As for Cu2Ga0.3Si0.7Se3, its ML-estimated longitudinal speed of sound is 4.03 km·s⁻¹.